Estimated by a model fitted to DFT

At the ML-estimated r2SCAN level, Ag_i carrying total charge 0 in ZrSiO4 (zircon-type) shows an energy barrier for diffusion (excluding formation) of 0.06 eV. At the estimated HSE06 level, O_Ge + V_Ge complex carrying total charge +1 in Ge (Fd-3m) (diamond-cubic) shows a long-range migration barrier of 1.53 eV. According to surrogate r2SCAN, Fe atom at an interstitial site, q = +4 in α-Al2O3 has an activation energy for migration of 4.51 eV. According to ML-predicted r2SCAN, interstitial B atoms carrying total charge +1 in HfSiO4 (zircon-type) has a rate-limiting migration barrier of 1.38 eV.